Sc4Pt3In16 (101) (P4/mmm); ML-r²SCAN; work function φ: 4.10 eV
gallium antimonide (0001) (P63mc); ML-r²SCAN; E_vac − E_VBM: 4.69 eV
Fd-3m C(111) on F-43m GaSb(111)A; ML-r2SCAN+rVV10 (remark: this method failed a lab check); interfacial work of separation: 3.21 J m⁻²
La0.68Ba0.2Hf0.12O1.46 glass; ML-r2SCAN with HSE06's shift (remark: a learned potential made the glass; this method failed a lab check); predicted optical band gap Eg from the Tauc plot: 4.79 eV